Calculated results with some random noise added

- wurtzite GaN, substitutional Mn on the Ga sublattice next to a V_Ga vacancy: approximate HSE06 binding energy (positive if they attract) (Mn_Ga(+1) + v_Ga(0) → Mn_Ga–v_Ga(+1)) 1.52 eV